## interface of LaSc0.75Al0.25O3 with Ba0.5Sr0.5Zr0.5Ge0.5O3 grown on La0.5Y0.5ScO3(001)
an ML model of a dielectric-dependent hybrid + SOC results
remark: this method failed a lab check
conduction band offset ΔEc (positive if lower in the first layer): -0.3 eV

## interface of KNb0.75Ta0.25O3 with BaSn0.75Hf0.25O3 grown on KTaO3(001)
an ML model of a dielectric-dependent hybrid + SOC results
remark: this method failed a lab check
conduction band offset ΔEc (positive if lower in the first layer): 1.6 eV

## interface of CaZrO3 with Ba0.5Pb0.5Zr0.75Ge0.25O3 grown on KTaO3(001)
an ML model of a dielectric-dependent hybrid + SOC results
remark: this method failed a lab check
conduction band offset ΔEc (positive if lower in the first layer): -0.8 eV

## β-Al0.75In0.25GaO3/β-Al1.25In0.25Ga0.5O3 on β-Al0.25Ga1.75O3(001)
an ML model of a dielectric-dependent hybrid + SOC results
remark: this method failed a lab check
conduction band offset ΔEc (positive if lower in the first layer): 0.2 eV